# Approximate values from a learned model for materials that may not exist

We ran an ML model of a dielectric-dependent hybrid + spin-orbit coupling on the KNbO3/BaSn0.25Zr0.75O3 interface on SrZr0.75Hf0.25O3(001) (remark: this method failed a lab check) and found that its electron barrier from the first layer into the second is 2.49 eV.
We ran an ML model of a dielectric-dependent hybrid + spin-orbit coupling on the β-In0.5Al1.5O3/β-Ga2O3 interface on β-Al0.75Ga1.25O3(−201) (remark: this method failed a lab check) and found that its electron barrier from the first layer into the second is -0.95 eV.